A fitted model's guesses (not calculations):

We ran ML-hybrid DFT (HSE06) on the (0 1 0) facet of ZnSiN₂ (zinc silicon nitride) (space group Pna2₁, no. 33) (from the bulk band edges) and found that its ionization potential is 7.10 eV. We ran ML-r²SCAN+rVV10 with HSE06 band edges on interstitial H (Hᵢ) in NbOF₃ (niobium oxytrifluoride) (space group Cmcm, no. 63) (remark: further charges may be stable) and found that its (+/0) donor level above the valence band is 3.95 eV.